# Neural-network predictions for possibly hypothetical materials (not calculations)

MgPNS2 [No. 2] | ML-DFT (r2SCAN) | max. phonon frequency: 1175 cm-1
NiFeOTe [No. 11] | ML-DFT (r2SCAN) | max. phonon frequency: 538 cm-1